| Crystal | Symmetry | Method | Average speed of sound [km s⁻¹] |
|---|---|---|---|
| Li2PdF5 | C2/c | ML-DFT (r2SCAN) | 2.76 |
| Al27Ir3La7Pd | #166 | ML-DFT (r2SCAN) | 3.69 |
| MgSiNO3 | I4/mmm | ML-DFT (r2SCAN) | 5.11 |
| Co2MnSi2Sr | #99 | ML-DFT (r2SCAN) | 3.58 |
| YZr2Pt2 | I4/mmm | ML-DFT (r2SCAN) | 2.24 |
| InO3Y | #182 | ML-DFT (r2SCAN) | 3.65 |
| AcCrO3 | #62 | ML-r2SCAN+U | 3.69 |
| AuCa6Sr2 | #225 | ML-DFT (r2SCAN) | 1.94 |
| Ba4Cs3P3RbS16V | #2 | ML-r2SCAN+rVV10 | 1.94 |
| ordered TiIn0.5Ga0.5 | #216 | ML-DFT (r2SCAN) | 3.00 |
| RbCr2F7 | R3m | ML-r2SCAN+U | 3.09 |
| CaMg4Sn2 | #136 | ML-DFT (r2SCAN) | 2.84 |
| AgCa2 | #12 | ML-DFT (r2SCAN) | 2.08 |
| FeO6SrTiY | #7 | ML-r2SCAN+U | 4.68 |
| GaNb6Sn5 | #10 | ML-DFT (r2SCAN) | 3.09 |
| LaN9W3Y2 | #178 | ML-DFT (r2SCAN) | 2.95 |
| Sc5MoIn6 | Immm | ML-DFT (r2SCAN) | 2.97 |
| ScY4Zn5 | #123 | ML-DFT (r2SCAN) | 2.97 |
| Al3CoSi2Y3 | #189 | ML-DFT (r2SCAN) | 4.60 |
| CrFe3Ga2 | #65 | ML-DFT (r2SCAN) | 3.08 |
| B6MgTi4 | #121 | ML-DFT (r2SCAN) | 6.93 |
| AsBiPd18Ta4 | #99 | ML-DFT (r2SCAN) | 2.46 |
| Hf6Zn6O | Fd-3m | ML-DFT (r2SCAN) | 2.76 |
| Ba2In4MgSn3 | #115 | ML-DFT (r2SCAN) | 1.61 |